Cu₂HfMgNi₂Ta₂ (No. 115) by ML-r2SCAN meta-GGA => v_l 4.62 km/s